Estimates, from a fitted model

For each compound: ML-estimated band gap [eV]; ML-estimated volume per atom [Å³]; ML-estimated Debye temperature [K]
Cs3PC6N6 is 6.17 23.6 131
Mn0.92Fe0.08S2 is 1.77 18.90 351
LiB1.9Si0.1 is 1.44 9.54 922
NbHoCa2O6 (P21/c, #14) is 3.96 13.02 498
K0.05Tl0.95F (Fmmm) is 3.85 22.0 129
HfS0.03O1.97 is 5.63 11.49 474
AgBiP0.8As1.2S6 is 1.59 22.3 211
PbRbAsS5 is 2.00 27.0 176
ZnBa4P2F4 is 1.85 23.1 273
Zr0.95Ti0.05Mo2O8 is 3.22 16.19 362
SnInAsS is 0.60 24.8 201
NaGa4CeTe8 is 1.05 31.3 167
In3NdN4 is 1.36 15.07 382
SnP2Pt3Se10 is 1.34 24.5 176
Sr0.9Ca0.1Zn2F6 (P-31m) is 8.26 13.84 346
Ce0.88Gd0.12O2 is 3.14 13.35 441